Learned estimates of DFT results for materials that may not exist:

formula & symmetry & method & plasma frequency [eV] \\
\hline
SrNiZnAl & R3m, #160 & ML-r²SCAN & 5.00 \\